According to ML-r²SCAN, Tc2V3Na4Cs2Ge35 in P6_3/mmc has a ρ(300 K) of 148 μΩ·cm.
At the ML-HSE level, TiHf7O16 in P-42m shows an electronic dielectric constant of 4.51.
At the ML-r²SCAN level, NbHf5C6 in P-3m1 shows a G-modulus of 204 GPa.
According to ML-r2SCAN+rVV10, Pb(111) on InTaO4(010) (wolframite structure) (remark: this method failed a lab check) has a W_sep of 0.68 J/m2.